{"compound": "Sc4In7Cu3Pd8", "space_group": "P4/mmm", "method": "ML-r2SCAN", "absorption cross section per particle volume (C_abs/V) for a small sphere immersed in water, 700 to 1350 nm [μm²/μm³]": 5.62}
{"compound": "Sr₂Rh₄InGe₃", "space_group": "P4̄m2", "method": "ML-r2SCAN", "A^U": 0.205}
{"compound": "RbNaZnBr₄", "space_group": "P2₁/m", "method": "ML-r²SCAN shifted to the HSE06 gap + SOC", "maximum theoretical PV efficiency for a 0.5-micrometer-thick absorber (direct absorption only) [%]": 0.0}
{"compound": "MgZnSn", "space_group": "Pnma", "method": "ML-r2SCAN", "elastic stiffness C33 [GPa]": 87}
{"compound": "LaCsGe₂Sb₂", "space_group": "P4mm", "method": "ML-r2SCAN", "absorption cross section per particle volume (C_abs/V) for a small sphere immersed in water, 400 to 700 nm [μm²/μm³]": 14.6}
{"compound": "CaHfSc₃InO₉", "space_group": "Cc", "method": "ML-r2SCAN", "r2SCAN band gap without spin-orbit coupling [eV]": 4.32}
{"compound": "Na₄CaSc(PO₄)₃", "space_group": "Pmmn", "method": "ML-r2SCAN", "estimated derivative of the band gap with respect to ln V [eV]": -3.12}
{"compound": "Cd₃GeTe₄", "space_group": "I4̄2m", "method": "ML-r²SCAN+rVV10", "bulk modulus B [GPa]": 38}